These calculated values have been blurred a little, so none is exact

compound, case, functional, remark, result
monoclinic HfO2, barium in place of one hafnium atom paired with lanthanum on the hafnium site, approximate HSE06, -, binding energy (Fermi level at the conduction band's bottom) -0.18 eV
alpha-Al2O3, Cl substituting for O and C occupying one Al site side by side, approximate HSE06, C_Al–Cl_O(-2) can rearrange into a lower defect; C_Al–Cl_O(-2) has rearranged away from the named sites; C_Al–Cl_O can rearrange into a lower defect; the host may rearrange around C_Al(-3), binding energy (positive if they attract) (C_Al(-3) + Cl_O(+1) → C_Al–Cl_O(-2)) 2.85 eV
diamond cubic Si, Au on Si's site next to Ge on Si's site, approximate HSE06, -, "complex binding energy, Au_Si(-1) + Ge_Si(0) → Au_Si–Ge_Si(-1) -0.23 eV"